compound	symmetry	case	functional	remark	result
MgO3Si	R3c	-	ML-HSE	-	predicted band gap 7.53 eV
diamond(111) covered by Mo3S4	-	-	ML-r2SCAN with HSE06 band edges	this method failed a lab check	Ec − EF at the interface 3.95 eV
Cd8CuIr	R-3m	(01-12) surface	ML-r²SCAN	-	WF 4.02 eV
Ga	I41/amd	dilute Ta solute	ML-r²SCAN	-	solution energy relative to the elemental solute 0.27 eV